Within ML-r2SCAN+U, MgNi2P2O8 (space group C2/c) is found to have a distance to the next conduction band of its spin of 0.01 eV.